Neural-network predictions for possibly hypothetical materials (not first-principles results).

When the (210) surface of Mn4NbSi2 in P4_2/mnm, #136 is calculated with ML-DFT (r2SCAN), the surface formation energy is 1.9 J m⁻².